Bi2MgSe4 (Fd-3m) by ML-r2SCAN+rVV10 => isotopically pure average lattice thermal conductivity at 300 K (r2SCAN, BTE) 1.98 W/(m·K)
AlIn3Ga2Cu6Se12 (Pnma), temperature: 300 by ML-r²SCAN => isotopically pure average lattice thermal conductivity at 300 K (r2SCAN, BTE) 2.54 W/(m·K)
Cs2MgSe2 (Ibam), at 300 K by ML-r2SCAN+rVV10 => κ_lat without phonon-isotope scattering 0.86 W/(m·K)
Lu4Ge2SeS7 (P4mm), at 300 K by ML-r2SCAN+U => κ_lat without phonon-isotope scattering 3.15 W/(m·K)